Surrogate-model predictions

ML-r²SCAN+rVV10 run on PdGa (100) [P2_13]/TaN (100) [Fm-3m] stack finished: work of separation = 2.06 J m⁻²
ML-r²SCAN+rVV10 run on P-3m1 Rb2PtC2(10-10) on Fm-3m NaCl(110) finished: work of separation = 0.37 J m⁻²
ML-r²SCAN+rVV10 run on TiAl3 (112) [I4/mmm]/CuRhO2 (10-11) [R-3m] stack (remark: this method failed a lab check: work of separation) finished: work of separation = 3.46 J m⁻²
ML-r²SCAN+rVV10 run on NbO (110) [Pm-3m]/CuInO2 (01-12) [R-3m] stack (remark: this method failed a lab check: work of separation) finished: work of separation = 1.77 J m⁻²
ML-r²SCAN+rVV10 run on Pnma PdSi(101) on F-43m BeS(100) (remark: this method failed a lab check: work of separation) finished: work of separation = 1.02 J m⁻²
ML-r²SCAN+rVV10 run on P42/mnm RuO2(101) on Pnma Ru4Si3(010) finished: work of separation = 2.61 J m⁻²
ML-r²SCAN+rVV10 run on Cu (001) in contact with rutile-structured GeO2 (110) (remark: this method failed a lab check: a work of adhesion's change between two substrates) finished: work of separation = 1.48 J m⁻²
ML-r²SCAN+rVV10 run on Mo5Si3 (101) [I4/mcm]/GaPO4 (10-10) [P3_121] stack (remark: this method failed a lab check: work of separation) finished: work of separation = 1.74 J m⁻²